Estimates for ideal, clean interfaces

Calculations on a cubic LiBr(110)/pyrochlore La2Zr2O7(110) stack with surrogate r2SCAN+rVV10 yield a work of separation of 0.63 J/m².

Calculations on a rhombohedral Ni3S2(10-11)/hexagonal InGaO3(0001) stack with surrogate r2SCAN+rVV10 (remark: this method failed a lab check: work of separation) yield a work of separation of 0.65 J/m².

Calculations on a film of La(001) on S-terminated 211 MAX-structured Ti2SC(0001) with surrogate r2SCAN+rVV10 (remark: this method has passed no lab check, and failed one on pairs that react) yield a work of separation of 2.78 J/m².

Calculations on a tetragonal NbAs(101)/tetragonal CoPt(101) stack with surrogate r2SCAN+rVV10 yield a work of separation of 3.15 J/m².